Estimated by a model fitted to DFT

monoclinic Bi2Se3O10(100) on a monoclinic Bi2O3(10-1) substrate
functional: ML-estimated r2SCAN+rVV10
work of separation (WoS): 0.58 J/m²

hexagonal Co(0001) on an orthorhombic TiSi(110) substrate
functional: ML-estimated r2SCAN+rVV10
work of separation (WoS): 3.52 J/m²

tetragonal MnIr(110) on a hexagonal CdS(10-10) substrate
functional: ML-estimated r2SCAN+rVV10
remark: this method failed a lab check: work of separation
work of separation (WoS): 1.7 J/m²

cubic ZrIr3(100) on a fcc Cu(111) substrate
functional: ML-estimated r2SCAN+rVV10
work of separation (WoS): 4.1 J/m²